Machine-learning estimates, not calculations

- monoclinic zirconium oxide, N_{i}-K_{i}: surrogate HSE06 hybrid DFT E_bind (K_{i}^{•} + N_{i}^{•••} → (K_{i}–N_{i})^{••••}, isolated defects minus complex) -0.06 eV
- tetragonal tin(II) oxide, Nb_{i} migration, q = +2: surrogate HSE06 hybrid DFT migration barrier 1.23 eV
- 4H-carborundum [P6_3mc, No. 186], O_{C}-Cl_{C}: ML-estimated HSE06 hybrid DFT E_bind (Cl_{C}^{•} + O_{C}^{×} → (Cl_{C}–O_{C})^{•}, isolated defects minus complex) 1.3 eV
- α-aluminium oxide, Si_{Al}-Re_{Al}: ML-HSE06 hybrid DFT (remark: shallow levels aren't counted) (1-/2-) double acceptor level below the conduction band 0.92 eV
- zircon-type ZrSiO4, Be_{i} migration, q = +2: ML-HSE06 hybrid DFT migration barrier 0.38 eV
- cubic cerium(IV) oxide, Ti_{Ce}-Sn_{Ce}: ML-predicted HSE06 hybrid DFT E_bind (Sn_{Ce}^{×} + Ti_{Ce}^{•} → (Sn_{Ce}–Ti_{Ce})^{•}, isolated defects minus complex) 0.39 eV
- hafnium zirconate [Pc, No. 7], Si_{O}-F_{O}, an ordered alloy: estimated HSE06 hybrid DFT (remark: shallow levels aren't counted) (3+/1+) transition level above the valence band 2.79 eV
- monoclinic hafnium dioxide, W_{Hf}-P_{O}: surrogate HSE06 hybrid DFT (remark: shallow levels aren't counted) (2-/3-) triple acceptor level above the valence band 5.6 eV
- c-indium sesquioxide, Li_{In}-Cl_{O}: ML-HSE06 hybrid DFT E_bind (Cl_{O}^{•} + Li_{In}′ → (Cl_{O}–Li_{In})^{×}, isolated defects minus complex) 1.36 eV
- hexagonal lanthanum(III) oxide [P-3m1, No. 164], Li_{i}-N_{O}: estimated HSE06 hybrid DFT E_bind (E_F = E_v + E_g/2, isolated defects minus complex) 0.31 eV
- rutile TiO2 [P42/mnm], Mg on Ti's site next to interstitial C: estimated HSE06 hybrid DFT (remark: shallow levels aren't counted) (1-/2-) double acceptor level above the valence band 2.84 eV
- indium gallium zinc oxide [P2/m, No. 10], W_{In}-La_{Zn}, an ordered alloy: ML-estimated HSE06 hybrid DFT E_bind (La_{Zn}^{•} + W_{In}^{•} → (La_{Zn}–W_{In})^{••}, isolated defects minus complex) -0.15 eV